Estimates, from a fitted model

For each compound: ML-estimated in-plane lattice constant [Å]; ML-estimated average atomic volume [Å³]
cubic RhPd₂Pb [#225] is 5.933, 15.9
tetragonal LaNi₂P₀.₁₃Ge₁.₈₇ [#139] is 4.287, 17.1
rhombohedral Li₃SrCaN₃ [#148] is 5.320, 13.1
cubic Ti₆SnAg₁₄ [#201] is 6.80, 17.1
hexagonal Ti₁.₀₅₆Fe₁.₇₉₉Mn₀.₀₄Mo₀.₁₀₅ [#194] is 5.035, 13.1
hexagonal YO₆Si₆ [#191] is 8.25, 15.5
rhombohedral K₃SbH₆O₇ [#146] is 7.64, 11.5
tetragonal Ag₂Se₉Pd₁₄ [#87] is 9.27, 17.3
Fe3Mo3S [Fd-3m] is 10.85, 13.3
Cr5Ge3 [P63/mcm] is 7.10, 13.4
cubic Al₀.₁Au₀.₉ [#225] is 7.82, 16.6
trigonal CaSmAgP₂ [#164] is 4.318, 22
tetragonal Ba₄ZnF₁₀ [#87] is 7.01, 16.9
tetragonal PrTe₀.₂Al₁.₈Zn₂ [#139] is 4.503, 20
tetragonal Ti₂AlBi₃ [#115] is 4.645, 23
hexagonal TmNiGa [#189] is 6.94, 17.3
cubic ErSnPt [#216] is 7.15, 21
tetragonal lithium gadolinium fluoride (LiGdF₄) [#88] is 5.316, 12.3
tetragonal Ir₀.₆₉Co₀.₃₁O₂ [#136] is 4.543, 10.4
tetragonal BaFe₀.₈Co₀.₂F₄ [#129] is 5.718, 15.1
rhombohedral Ga₇Se₁₀ [#155] is 8.67, 25
trigonal Sr₀.₅₇Eu₀.₃₈Zn₂P₂ [#164] is 4.107, 21
trigonal Ce₂O₂CS₂ [#164] is 5.158, 18.9
tetragonal HfSnBi [#129] is 4.278, 24